Estimates for ideal, clean interfaces

ML-predicted r2SCAN+rVV10 run on La2BiO2(101)/Sc2S3(001) junction (remark: this method failed a lab check: work of separation) finished: W_sep = 0.99 J m⁻²
ML-predicted r2SCAN+rVV10 run on Fm-3m Pd(110) on Fd-3m LaPt2(100) finished: W_sep = 4.27 J m⁻²
ML-predicted r2SCAN+rVV10 run on VP(10-10)/Hf2Si(101) junction finished: W_sep = 3.16 J m⁻²
ML-predicted r2SCAN+rVV10 run on YNi2(100)/Cu(100) junction finished: W_sep = 3.52 J m⁻²
ML-predicted r2SCAN+rVV10 run on TaSb2(20-1)/Ru(0001) junction finished: W_sep = 2.87 J m⁻²
ML-predicted r2SCAN+rVV10 run on Na(110)/Sn(110) junction finished: W_sep = 1.03 J m⁻²
ML-predicted r2SCAN+rVV10 run on CoPt(100)/RbI(110) junction (remark: this method failed a lab check: work of separation) finished: W_sep = 0.68 J m⁻²
ML-predicted r2SCAN+rVV10 run on R-3m Bi2Se3(0001) on P-3m1 Ag2BaS2(0001) finished: W_sep = 0.55 J m⁻²
ML-predicted r2SCAN+rVV10 run on cubic La2O3(110)/RuGa2(111) junction finished: W_sep = 1.32 J m⁻²
ML-predicted r2SCAN+rVV10 run on I4/mmm MoSi2(001) on I41md NbAs(001) finished: W_sep = 4.34 J m⁻²
ML-predicted r2SCAN+rVV10 run on Ni(111) on MoB(110) (α-MoB structure) (remark: this method has passed no lab check, and failed one on pairs that react) finished: W_sep = 4.25 J m⁻²
ML-predicted r2SCAN+rVV10 run on Mo2C(101)/TlBiS2(0001) junction (remark: this method failed a lab check: work of separation) finished: W_sep = 1.27 J m⁻²
ML-predicted r2SCAN+rVV10 run on PtIn2(111)/GaP(111)B junction (remark: this method failed a lab check: work of separation) finished: W_sep = 1.67 J m⁻²
ML-predicted r2SCAN+rVV10 run on ScPt3(110)/Zr3O(11-23) junction finished: W_sep = 4.83 J m⁻²
ML-predicted r2SCAN+rVV10 run on Pnma YF3(010) on P21/c As2Se3(010) finished: W_sep = 0.26 J m⁻²
ML-predicted r2SCAN+rVV10 run on Pm-3m FeNi3(111) on P63/mmc Zr(0001) finished: W_sep = 4.58 J m⁻²